RbPrSe2(10-14)/Cu2ZnSnS4(100) heterostructure | ML-r²SCAN+rVV10 with HSE06 band edges (remark: 4f levels left out) | valence offset (film less substrate) 0.2 eV